Machine-learning estimates, not calculations

## F-43m AlAs(110) on a R-3m RbLaSe2(10-14) substrate
surrogate r2SCAN+rVV10 results
ideal work of separation: 0.4 J m⁻²

## Im-3m W(110) on an I-42d CuGaSe2(110) substrate
surrogate r2SCAN+rVV10 results
remark: this method failed a lab check: work of separation
ideal work of separation: 2.5 J m⁻²

## Pnnm Pd2B(101) on an I4/m Ti5Te4(100) substrate
surrogate r2SCAN+rVV10 results
ideal work of separation: 1.2 J m⁻²

## F-43m ZnSe(100) on a Pnma LaInO3(100) substrate
surrogate r2SCAN+rVV10 results
ideal work of separation: 0.9 J m⁻²